# Surrogate-model predictions for real and hypothetical materials (not first-principles results)

| formula | symmetry | method | remark | result |
|---|---|---|---|---|
| amorphous SiO2/HfO2 with an oxide layer of 75% Th and 25% Nb | - | ML-r2SCAN | a learned potential made the glass; this method failed a lab check; the HfO2 is largely crystalline | Vt shift -0.289 V |
| LiOsGaO6 | P42nm | ML-r2SCAN | - | effective mass of holes 2.42 m₀ |